Output of a DFT surrogate for possibly hypothetical materials:

AlP/Mg₀.₃₁₂₅Zn₀.₆₈₇₅Se interface, strained to GaP (001) | ML-HSE06 + SOC (remark: this method failed a lab check) | conduction band offset of the second layer with respect to the first layer: 0.34 eV
SnGaAgSiP₄ in Aem2 | ML-r²SCAN | K0: 80 GPa
HfCl2·6H2O in C2/m | ML-HSE06 | predicted energy gap: 6.44 eV
CoSn₂/ZnO(101̄0) | ML-r²SCAN with HSE06 band edges (remark: this method failed a lab check) | n-type Schottky barrier height: -0.02 eV